Properties predicted by machine learning (not simulated directly)

Task: estimate the ML-r2SCAN+rVV10 with HSE06 band edges result for a bromine atom occupying a selenium lattice site (Br_Se) in MgSe₂Zn (space group R3m) (remark: further charges may be stable).
Answer: E(0/-) - E_VBM 2.95 eV

Q: What does ML-DFT-PBEsol give for Se₆Sn₃TeTi₅ (space group Cm)?
A: The enthalpy of formation is -0.86 eV per atom.